Surrogate-model predictions

3C-SiC [F-43m], Ag on C's site next to Ti on C's site by ML-estimated HSE (remark: shallow levels aren't counted) → ε(2+/1+) − Ev 0.57 eV
monoclinic HfO2, migration of the C_{O}–Vac_{O} pair, charge state -2 by ML-estimated r²SCAN → migration barrier 3.24 eV